Estimates, from a fitted model

Columns: ML-estimated bandgap [electron volts]; ML-estimated formation enthalpy [eV atom⁻¹]
lithium tin bromide (Li4SnBr6) [#167]: 3.5 -1.48
Rb3NbTe4: 1.8 -0.92
K2CdS2O6: 5.3 -1.76
MgS0.8Te0.2: 3.9 -1.57
lead tungsten titanium oxide (PbW0.25Ti0.75O3): 3.5 -2.33
potassium silver gold telluride (KAg0.9Au0.1Te): 1.3 -0.69
P2Pb4Se6O21: 4.3 -1.37
barium europium telluride (Ba0.01Eu0.99Te): 2.2 -1.96
iron gallium indium fluoride (Fe2Ga0.3In0.7F9): 3.9 -2.63
gold calcium iodide (Au0.06Ca0.94I2): 4.9 -1.76
Na2Eu4Zn3Sn4S16: 2.2 -1.28
BaLuAl2In3Te10: 1.2 -0.83
Co0.99Mn0.01PS: 0.37 -0.62
ZnSiAsSb: 1.3 -0.15
BaHgO7P2: 4.0 -2.44
cesium mercury platinum chloride (Cs2HgPtCl6): 2.4 -1.37
Ca3Te4Pb3SnS6: 1.0 -1.02
praseodymium zinc sulfide (Pr2ZnS4) [#62]: 2.6 -1.98
Cs2Ge2Hg3S8 [#2]: 2.8 -0.67
CaGeSnO5 [#15]: 4.4 -2.40
Cs1.87K0.13AgBiBr6: 2.1 -1.26
BInSe3: 2.0 -0.44
AsBr3O: 2.8 -0.61
Al3(B25Ga4)2: 1.8 -0.03
rubidium sodium niobium phosphide (Rb6.65Na0.35NbP4): 1.5 -0.56
K4PbCl6 [R-3c]: 4.3 -1.92
Sb2Te0.31Se2.69: 0.80 -0.23
Sr2CaGe2O7: 5.2 -2.78
Br3CsMg0.99Sm0.01: 6.5 -2.01
K2Yb2Pd3Se3S4: 1.0 -1.19
rubidium erbium sodium telluride (RbEr2Na3Te5): 1.8 -1.35
Tl0.1Na0.9SbS2 [C2/c]: 1.7 -0.69